Learned estimates of DFT results (not first-principles results).

We ran ML-r²SCAN on Zn4Au2Co (I4/mmm, No. 139) and found that its lowest plasma frequency is 4.68 eV.

We ran ML-r²SCAN on Mn3Cu3S8 (R-3m, No. 166) and found that its lowest plasma frequency is 2.02 eV.

When GaMoTa14 (P4/mmm, No. 123) is calculated with ML-r²SCAN, the lowest plasma frequency is 4.38 eV.

When SrGaAl (Imm2) is calculated with ML-r²SCAN, the lowest plasma frequency is 2.11 eV.

When ZnRh4Hf5 (P4/mmm, No. 123) is calculated with ML-r²SCAN, the lowest plasma frequency is 2.90 eV.

We ran ML-r²SCAN on Ta4Hf2W5 (P-1) and found that its lowest plasma frequency is 4.17 eV.

We ran ML-r²SCAN on TaCoAu (I4mm) and found that its lowest plasma frequency is 1.37 eV.

When TiNb3Co3Ni (Immm) is calculated with ML-r²SCAN, the lowest plasma frequency is 2.43 eV.

When Sr2Pd4Ge3Co (P-4m2, No. 115) is calculated with ML-r²SCAN, the lowest plasma frequency is 2.52 eV.

We ran ML-r2SCAN+rVV10 on SnIn2N (Cccm, No. 66) and found that its lowest plasma frequency is 2.12 eV.

We ran ML-r²SCAN on Al2Pt2Ba (Cm, No. 8) and found that its lowest plasma frequency is 2.57 eV.

When Rh4Ce2ZrSb3 (P3m1, No. 156) is calculated with ML-r²SCAN, the lowest plasma frequency is 0.94 eV.

We ran ML-r²SCAN on Y10Ni6Sn5Rh4 (P63mc) and found that its lowest plasma frequency is 1.25 eV.

We ran ML-r²SCAN on Cu6Co3Ac3Sr (P4/mbm, No. 127) and found that its lowest plasma frequency is 1.75 eV.

When Ta8HfBa4N11 (Imm2, No. 44) is calculated with ML-r²SCAN, the lowest plasma frequency is 1.19 eV.

When AgPtBa2 (Amm2, No. 38) is calculated with ML-r²SCAN, the lowest plasma frequency is 3.22 eV.

When HoLa2Se3 (P-3m1, No. 164) is calculated with ML-r²SCAN, the lowest plasma frequency is 4.93 eV.

When SnNiLa (C2/m, No. 12) is calculated with ML-r²SCAN, the lowest plasma frequency is 2.59 eV.

When Ca2VAs2PPt7 (I-4m2, No. 119) is calculated with ML-r²SCAN, the lowest plasma frequency is 1.50 eV.

When AlCo4Sc3 (Pmmm, No. 47) is calculated with ML-r²SCAN, the lowest plasma frequency is 2.02 eV.

We ran ML-r²SCAN on Ni4Ga3PdBa2 (P-4m2, No. 115) and found that its lowest plasma frequency is 2.31 eV.

When La2Ta3Ga2Co16Ni (C2) is calculated with ML-r²SCAN, the lowest plasma frequency is 1.78 eV.

We ran ML-r²SCAN on SrGa2Sn3 (P42/mmc) and found that its lowest plasma frequency is 2.80 eV.

We ran ML-r²SCAN on Al2Au4Ba3 (C2/m, No. 12) and found that its lowest plasma frequency is 2.09 eV.

When Ir9Hf2Al (P-6, No. 174) is calculated with ML-r²SCAN, the lowest plasma frequency is 3.19 eV.

When Co3Ir (P-6m2) is calculated with ML-r²SCAN, the lowest plasma frequency is 4.82 eV.

We ran ML-r²SCAN on Sc3Hf4ZrN8 (R-3m) and found that its lowest plasma frequency is 6.30 eV.

We ran ML-r²SCAN on W2SnFe3Al2Mg4 (P6/mmm, No. 191) and found that its lowest plasma frequency is 1.61 eV.

When Ni8GaRb3As5 (C2/m, No. 12) is calculated with ML-r²SCAN, the lowest plasma frequency is 0.70 eV.

We ran ML-r²SCAN on ZnNiNb (P-62m, No. 189) and found that its lowest plasma frequency is 2.02 eV.

When Ca2Mg3Ru2 (C2/m) is calculated with ML-r²SCAN, the lowest plasma frequency is 2.49 eV.

When Ga4Ni5 (I4/mmm) is calculated with ML-r²SCAN, the lowest plasma frequency is 4.64 eV.